Compound  Space group  Case  Method  Remark  Result
AmZnPO  R3̄m, rhombohedral  (112̄3)-oriented surface  ML-r2SCAN+rVV10  -  electron work function 3.98 eV
silicon phosphide  Cmc2₁, orthorhombic  point defect C_P, in the growth limit that most favours this defect  ML-r2SCAN+rVV10 with HSE06 band edges  further charges may be stable  formation energy with the Fermi level at midgap 1.90 eV
KNaPtF₆  P312, trigonal  -  ML-r²SCAN  -  effective mass of holes 25.3 m_0
Rb₆Bi₇Se₁₄  P3̄m1, trigonal  (0001)-oriented surface  ML-r2SCAN+rVV10  -  electron work function 5.46 eV
BaSrWO₅  Pnma, orthorhombic  -  ML-r²SCAN  -  predicted electronic band gap 3.20 eV
Cd3Ru on amorphous ZrO2  -  -  ML-r²SCAN  a learned potential made the glass; this method failed a lab check  Φm,eff 3.87 eV
a-In₀.₅Ge₀.₄Sn₀.₁O₁.₇₅  -  -  ML-r2SCAN+rVV10  a learned potential made the glass  modulus of elasticity in tension 96 GPa
P63/mmc Ti3AlC2(0001) on Ibam SiS2(010)  -  -  ML-r2SCAN+rVV10 with HSE06 band edges  this method failed a lab check  barrier height ΦBn 2.15 eV